Estimates, from a fitted model

For each compound: ML-estimated E_g [electronvolts]; ML-estimated enthalpy of formation from the elements [eV per atom]; ML-estimated melting temperature T_m [K]; ML-estimated hardness [GPa]
Ba2MnAg2Se1.8S0.2O2: 1.29 -1.69 1466 2.39
ScS0.95O0.05I: 2.47 -1.89 1461 2.03
InBa2SbO5: 3.11 -2.34 1541 4.85
TiMgS3: 1.32 -1.51 1374 2.49
Zn2RbAl2SmSe7: 2.61 -1.30 1308 2.52
CdCa2SeO6: 3.90 -2.13 1580 5.9
CeBrO: 3.09 -3.29 1798 3.41
Li11.05K1.95P4N10Cl3: 4.94 -1.15 1271 3.63
Na2ZnGe1.92Sn0.08Se6: 2.32 -0.71 835 1.84
Nb2Tl5Te4Br9 (space group Immm): 1.34 -0.80 765 0.79
Na2Sm0.06Tb0.94O3: 4.46 -2.68 1618 4.08
HgS0.9Se0.1: 1.17 -0.25 965 0.66
Ba2.82Sr0.18SbN: 1.06 -1.01 1334 2.26
Ga0.83In0.17Se: 1.92 -0.77 1120 1.57
Na2Rb2SeO5: 4.20 -1.69 1032 1.89
La4HgS7: 2.32 -2.11 1728 2.85
GdKSe2: 3.10 -1.98 1685 1.48
Ta3Zn2O9: 3.91 -2.74 1739 8.2
KLaGeSe4: 2.46 -1.35 1188 1.83
CdBr0.06I1.94: 3.51 -0.72 760 0.463
Ge0.2Te0.1Pb0.8Se0.9: 0.39 -0.43 1064 0.79
HgBeSiSe4: 2.33 -0.58 1162 2.66
AgBiNb2S6: 0.92 -0.77 1280 2.30
EuLiAs0.94Sb0.06Se4: 1.32 -1.05 944 1.50